At the ML-r2SCAN level, Co–Ge–B metallic glass (69 at.% Co, 10 at.% Ge and 21 at.% B) (remark: a learned potential made the glass; the modulus is about 15% above a fully relaxed glass's) shows a modulus of elasticity of 168 GPa.

According to ML-r²SCAN+rVV10, a-SiTiGaO$_x$ (Si:Ti:Ga = 84:10:6) (remark: a learned potential made the glass) has a modulus of elasticity of 63 GPa.

According to ML-r²SCAN+rVV10, a-Si-La-O-N (cation ratio Si:La = 78:22, N/(N+O) = 0.12) (remark: a learned potential made the glass) has a modulus of elasticity of 81 GPa.

According to ML-r²SCAN+rVV10, amorphous Si69Ti19Te12 oxide (remark: a learned potential made the glass) has a modulus of elasticity of 60 GPa.